Surrogate-model predictions for possibly hypothetical materials (not calculations).

When monoclinic Zn2Ta2VO8 (C2/c, No. 15) is calculated with ML-r2SCAN+U, the predicted slope of the minimum direct gap vs. ln(V/V_0) is 4.18 eV.

We ran ML-r2SCAN shifted to the HSE06 gap on rhombohedral Na8PtO6 (R-3, No. 148) and found that its Abbe value is 15.6.

When monoclinic Mo2Pd4Au3 (C2/m, No. 12) is calculated with ML-DFT-r2SCAN, the average interband ε₂ between 800 and 2500 nm is 48.0.

When monoclinic Sc5Ge2Sb (C2/m, No. 12) is calculated with ML-DFT-r2SCAN, the ΔE_f with SOC is -0.86 eV atom⁻¹.